amorphous As38S27Se35 by ML-r²SCAN+rVV10 (remark: a learned potential made the glass) => tensile modulus 14.4 GPa
amorphous Si94Y6 oxynitride with 60% N by ML-r²SCAN+rVV10 (remark: a learned potential made the glass) => E_form -1.78 eV/atom
Ca3Ba8Al (I4/mmm) by ML-r2SCAN meta-GGA => intraband plasma frequency 1.55 eV
PbSi3 on amorphous Al2O3 by ML-r2SCAN meta-GGA (remark: a learned potential made the glass) => unrelaxed interfacial separation energy per unit area 0.69 J/m^2
Ra4IrBr3 (Cmmm) by ML-r²SCAN+rVV10 => estimated band-gap energy 0.00 eV
Ra2LuNpO6 (Fm-3m) by ML-DFT (PBEsol) => formation energy per atom -3.15 eV/atom
amorphous Zn–W–Si–O (26.1 at.% Zn, 9.3 at.% W, 3.5 at.% Si and 61.1 at.% O) by ML-r2SCAN meta-GGA (remark: a learned potential made the glass) => static relative permittivity 11.8
amorphous GaGeS (atomic ratio Ga:Ge:S = 58:14:28) by ML-r²SCAN with HSE06's shift (remark: a learned potential made the glass; this method failed a lab check) => estimated Tauc gap 0.92 eV
Cr4Ga (R-3m), (11-26) surface by ML-r2SCAN meta-GGA => hydrogen adsorption energy calculated with the r²SCAN functional -0.82 eV
FeNi3P2 (Ibam) by ML-r2SCAN meta-GGA => shear modulus of elasticity 71 GPa
MgAs2O6 (P-31m), interstitial H atom by an ML model of the study of a defect (r²SCAN, against HSE06's band edges) (remark: further charges may be stable) => defect formation enthalpy at mid-gap EF under the growth conditions most favourable to the defect 0.47 eV
Rb2KTaSe4 (I-42m) by ML-HSE06 hybrid DFT => estimated band-gap energy 2.92 eV
amorphous Zn–Al–Ga–O (19.8 at.% Zn, 14.1 at.% Al, 10.1 at.% Ga and 56 at.% O) by ML-r²SCAN+rVV10 (remark: a learned potential made the glass) => dens. 4.56 g cm⁻³
P42/mnm TiO2(100) covered by P4/mbm KAlF4(001) by ML-r²SCAN+rVV10 with HSE06 band edges => valence band discontinuity ΔEv (positive if higher in the film) 0.30 eV
AsB2S4 (P4/nnc) by ML-r2SCAN meta-GGA => r2SCAN electronic dielectric constant 6.91
Mg2Cd2TeSe3 (C2), Al on Cd's site by ML-HSE06 hybrid DFT (remark: further charges may be stable) => charge-state transition level (+1/0) referenced to the VBM 2.38 eV